Machine-learning estimates, not calculations

Calculations on one Au atom in place of a host Ge atom in the first coordination shell of Na at an interstitial site in germanium with ML-estimated HSE06 yield a binding energy at E_F = mid-gap of 0.52 eV.
With ML-HSE06, we obtain for one Zr atom in place of a host Al atom next to one Na atom in an interstitial position in sapphire (Al2O3) a binding energy (positive if they attract) (Zr_Al(-1) + Na_i(-1) → Zr_Al–Na_i(-2)) of 1.48 eV.
With estimated HSE06, we obtain for a nearest-neighbor pair of a H_i interstitial and Mo in place of one In atom in bixbyite In2O3 an energy lowering upon pairing, Mo_In(+3) + H_i(+1) → Mo_In–H_i(+4) of -0.93 eV.
With surrogate HSE06, we obtain for a complex of interstitial Cr and the H interstitial at nearest-neighbour separation in MgO [Fm-3m] a neutral-state association energy of 2.31 eV.
With ML-HSE06, we obtain for the Hf vacancy paired with Ga at a site normally held by O at nearest-neighbour distance in hafnon, HfSiO4 a E_B (neutral) of 9.47 eV.
With ML-HSE06, we obtain for the N_As substitutional defect as a nearest neighbour of Si on the As sublattice in CuAu-I ordered InGaAs2 (an ordered alloy) an equilibrium binding energy at the valence band's top of 0.02 eV.
With ML-HSE06, we obtain for a single Al interstitial adjacent to a single Fe interstitial in zinc-blende AlAs a binding energy (positive if they attract) (between neutral defects) of 0.52 eV.
With ML-estimated HSE06, we obtain for the 1NN complex of Ca at a site normally held by Ga with one O atom in place of a host As atom in zinc-blende GaAs a binding energy evaluated at the valence band's top of 1.57 eV.
With ML-predicted HSE06, we obtain for the Ge-on-Ca substitution with the Ca_F substitutional defect as its nearest neighbour in fluorite CaF2 a binding energy (positive if they attract) (Ca_F(+4) + Ge_Ca(+2) → Ca_F–Ge_Ca(+6)) of -0.45 eV.
With ML-estimated HSE06, we obtain for a complex of P on the S site and a Se atom occupying a S site in bulk 2H-MoS2 a defect-pair binding energy for P_S(-1) + Se_S(0) → P_S–Se_S(-1) of -0.04 eV.
Calculations on Ni on Al's site next to interstitial Li in wurtzite AlN [P63mc] with estimated HSE06 yield a binding energy (positive if they attract) (Fermi level at the conduction band's bottom) of 1.65 eV.
Calculations on substitutional Ta on the W site paired with the Fe_W substitutional defect at nearest-neighbour distance in 2H-WSe2 [P63/mmc] with surrogate HSE06 yield a reaction energy gain for Fe_W(0) + Ta_W(-1) + h⁺ → Fe_W–Ta_W(0) of 0.13 eV.
With ML-estimated HSE06, we obtain for a complex of interstitial Fe and interstitial O in monoclinic HfO2 [P21/c] a pair binding energy at total charge +2 of 0.82 eV.
With ML-HSE06, we obtain for substitutional Bi on the C site next to one Mg atom in place of a host Si atom in 4H-SiC a charge-neutral pair binding energy of 4.12 eV.
Calculations on the Ga_P-K_i complex in zinc-blende InP [F-43m] with estimated HSE06 yield a neutral complex dissociation energy of 1.09 eV.
Calculations on Au replacing a Si atom paired with a Cu atom at an interstitial site in diamond cubic Si with surrogate HSE06 yield a binding energy (attraction positive) for Au_Si(0) + Cu_i(+1) → Au_Si–Cu_i(+1) of 0.5 eV.
Calculations on Ta on the Ti sublattice in the first coordination shell of the Mg_Ti substitutional defect in rutile (TiO2) with ML-HSE06 yield a charge-neutral pair binding energy of 2.78 eV.
Calculations on Ga substituting for Si next to Be at a site normally held by Si in α-quartz SiO2 with ML-HSE06 yield a binding energy of the complex formed via Be_Si(-2) + Ga_Si(-1) → Be_Si–Ga_Si(-3) of -2.01 eV.
With ML-predicted HSE06, we obtain for a Ga_O substitution next to a Mn interstitial in β-Ga2O3 a binding energy (positive if they attract) (Fermi level at the host's own trapped hole's level) of -3.08 eV.
With ML-HSE06, we obtain for substitutional I on the O site adjacent to As at a site normally held by Zr in monoclinic ZrO2 a binding energy (positive if they attract) (As_Zr(+1) + I_O(+3) → As_Zr–I_O(+4)) of 0.41 eV.
Calculations on a nearest-neighbor pair of Zr in place of one Si atom and Ga replacing a Si atom in Si2N2O [Cmc21] with surrogate HSE06 yield a binding energy of the pair in charge state 0 of 0.23 eV.
Calculations on bismuth in place of one silicon atom paired with antimony replacing a silicon atom in SiGe, ordered as zinc blende (the real alloy is random) with ML-HSE06 yield a binding energy (positive if they attract) (Fermi level at mid-gap) of -0.33 eV.
With surrogate HSE06, we obtain for substitutional Sr on the Ga sublattice beside Al substituting for Zn in InGaZnO4 [P2/m] (an ordered alloy) a binding energy when E_F lies at the conduction band's bottom of 0.43 eV.
With ML-HSE06, we obtain for the P-on-Zr substitution as a nearest neighbour of the O interstitial in HfZrO4 [Pc] (an ordered alloy) an energy gain upon P_Zr(+1) + O_i(+2) → P_Zr–O_i(+3) of 0.65 eV.